At the ML-DFT-r2SCAN level, Ta3Nb20Co2Ir25 in I4/mmm shows an imaginary part of the dielectric constant due to interband transitions at 0.5 eV of 92. At the ML-DFT-r2SCAN level, Cs2TiO3 in Cmce shows a total IR intensity of 3548 km/mol. According to ML-r²SCAN+rVV10, C16H24Cl2Sn2O4 in P-1 has a band gap pressure coefficient of -90 meV/GPa. At the ML-DFT-r2SCAN level, Y5Zn4Ir in P4/mmm shows an imaginary part of the dielectric constant due to interband transitions at 1 eV of 17.8. At the ML-r²SCAN+rVV10 level, Sr2AgHgSnSb in P3m1 shows a percentage of solar radiation absorbed by an opaque slab of 52.0 %. According to ML-DFT-r2SCAN, BaCu(CO3)F2 in Pbcm (calculated at 300 K) has a v_median of heat-carrying phonons of 2.28 km/s. According to ML-DFT-r2SCAN, Pt2TaGa in I4/mmm has an atomic volume of 15.7 Å³/atom. According to ML-DFT-r2SCAN, SrMnRuGe2 in I-4m2 has a volume dependence of the magnetic moment, ∂ln m/∂ln V of 0.61. At the ML-r²SCAN+rVV10 and r²SCAN level, Ba2GeS5 in Cm shows a polaronic binding energy of a hole of 74 meV. According to ML-r²SCAN+U and HSE06, Y2CoLuO6 in P2_1/c has an α_el of 15.3 Å³ per formula unit. According to ML-DFT-r2SCAN, Ho21NiSn28Pd14W in C2/m has a Young's modulus of 109 GPa. At the ML-DFT-r2SCAN level, Fe5Sn in Cmmm shows a real part of the dielectric constant at a wavelength of 633 nm of -3.5.